{"formula": "monoclinic NaLi3Ga4Ge4O16", "sg": "#5", "case": "(11-1)-oriented surface, from the bulk band edges", "xc": "ML-r2SCAN", "VBM depth below vacuum [eV]": 7.67}
{"formula": "monoclinic SrBSe3", "sg": "#14", "case": "(111)-oriented surface, from the bulk band edges", "xc": "ML-r2SCAN", "VBM depth below vacuum [eV]": 5.39}